Machine-learning estimates, not calculations

With estimated r2SCAN+rVV10, we obtain for Pm-3m HfIr3(100) on R-3m CuGaO2(01-12) (remark: this method failed a lab check: work of separation) a work of separation of 2.32 J/m².
Calculations on Pnnm CuSe2(001) on P4/mmm TiAl(001) with estimated r2SCAN+rVV10 yield a work of separation of 4.52 J/m².
Calculations on Ni(001) on Al2O3(100) (β-gallia structure) with estimated r2SCAN+rVV10 (remark: this method failed a lab check: a work of adhesion's change between two substrates) yield a work of separation of 0.9 J/m².
Calculations on P63/mmc Ru(10-10) on P63/mmc LiO(0001) with estimated r2SCAN+rVV10 (remark: this method failed a lab check: work of separation) yield a work of separation of 1.21 J/m².
Calculations on a film of Sc(0001) on Ni₂B(101) with estimated r2SCAN+rVV10 (remark: this method has passed no lab check, and failed one on pairs that react) yield a work of separation of 4.5 J/m².
Calculations on a FeSi₂(110) [Cmce]/ZnCl₂(100) [Pna2₁] stack with estimated r2SCAN+rVV10 yield a work of separation of 0.91 J/m².
With estimated r2SCAN+rVV10, we obtain for a Ba₂ZnAs₂(010) [Ibam]/RbCl(110) [Fm3̄m] stack a work of separation of 0.36 J/m².
Calculations on a SrCN₂(011̄2) [R3̄m]/Si(110) [Fd3̄m] stack with estimated r2SCAN+rVV10 yield a work of separation of 1.34 J/m².